Estimated by a model fitted to DFT

Q: What does ML-predicted r2SCAN give for Te substituting N and migrating via a N vacancy in charge state +2 in β-Si3N4?
A: The diffusion barrier is 4.98 eV.

Task: estimate the ML-estimated HSE06 result for the interstitial As atom, q = 0 in SiC (space group F-43m) (3C).
Answer: migration barrier 1.72 eV

Task: estimate the estimated HSE06 result for migration of interstitial Be in GaSb (space group F-43m) (zinc-blende, charge +2).
Answer: kinetic barrier to long-range diffusion 0.59 eV

Q: What does ML-estimated r2SCAN give for F migration by the vacancy mechanism in GaAs (space group F-43m) (zinc-blende, on As's site, paired with a vacancy of As, charge +1)?
A: The long-range migration barrier is 2.52 eV.